Estimates, from a fitted model

For each compound: ML-estimated lattice constant a [Å]; ML-estimated θ_D [K]; ML-estimated total thermal conductivity [W/(m K)]
cubic Nb₀.₉₈V₀.₀₂N₀.₉₈ (Fm3̄m, cubic) = 4.69 436 51
cubic RbSbWO₆ (Fd3̄m, cubic) = 11.3 370 2.64
hexagonal Dy₆Bi₂Pt (P6̄2m, hexagonal) = 8.7 180 2.77
Hg5ErInTe8 (F-43m) = 9.6 135 0.480
Ag0.8InMn0.2Se2 (I-42d) = 6.7 170 0.83
tetragonal Tb₂MnAl₄Ge₂ (I4/mmm, tetragonal) = 4.16 337 14.4
K2Ba(GeSe3)2 (I4/mcm) = 9.9 169 0.64
tetragonal MnO₅Sb (P4/mmm, tetragonal) = 4.75 475 8.6